Estimates for ideal, clean interfaces

{"compound": "hexagonal MoP(10-11)/cubic KBr(110) interface", "method": "surrogate r²SCAN+rVV10", "remark": "this method failed a lab check: work of separation", "separation work [J m⁻²]": 0.53}
{"compound": "hexagonal Tc(10-10)/orthorhombic Pt2Ge3(100) interface", "method": "surrogate r²SCAN+rVV10", "separation work [J m⁻²]": 3.46}
{"compound": "C49 ZrSi2(001)/wurtzite-derived Zn2PN3(100) interface", "method": "surrogate r²SCAN+rVV10", "remark": "this method failed a lab check: work of separation", "separation work [J m⁻²]": 1.71}
{"compound": "full-Heusler Co2MnGe(111)/body-centered cubic Mo(111) interface", "method": "surrogate r²SCAN+rVV10", "separation work [J m⁻²]": 5.27}
{"compound": "cubic ZrN(100)/cubic Ge(100) interface", "method": "surrogate r²SCAN+rVV10", "remark": "this method failed a lab check: work of separation", "separation work [J m⁻²]": 1.68}
{"compound": "α-Ti3SiC2(0001)/orthorhombic Bi2S3(100) interface", "method": "surrogate r²SCAN+rVV10", "remark": "this method failed a lab check: work of separation", "separation work [J m⁻²]": 3.14}
{"compound": "orthorhombic PdGe(011)/cubic PdCu3(100) interface", "method": "surrogate r²SCAN+rVV10", "separation work [J m⁻²]": 2.65}
{"compound": "cuprite Cu2O(110)/orthorhombic CaCl2(110) interface", "method": "surrogate r²SCAN+rVV10", "separation work [J m⁻²]": 0.64}
{"compound": "Pm-3n Nb3Au(111) on P-62m CaAgAs(0001)", "method": "surrogate r²SCAN+rVV10", "remark": "this method failed a lab check: work of separation", "separation work [J m⁻²]": 1.62}
{"compound": "hexagonal NbAu2(10-10)/orthorhombic NiSi(111) interface", "method": "surrogate r²SCAN+rVV10", "separation work [J m⁻²]": 4.07}
{"compound": "cubic Si(100)/tetragonal CaHCl(001) interface", "method": "surrogate r²SCAN+rVV10", "separation work [J m⁻²]": 0.38}
{"compound": "Be(0001)/TiSi2(111) (C49 type) interface", "method": "surrogate r²SCAN+rVV10", "remark": "this method has passed no lab check, and failed one on pairs that react", "ideal work of separation (W_sep) [J m⁻²]": 2.09}